barium bismuth tungsten oxide Ba₃Bi₂WO₉ in P3̄c1, no. 165; ML-r²SCAN; electron effective mass 1.0 m_0
scandium manganese nitride ScMn₃N in Pm3̄m, no. 221; ML-r²SCAN (remark: without LO-TO splitting); top zone-centre optical mode 556 cm-1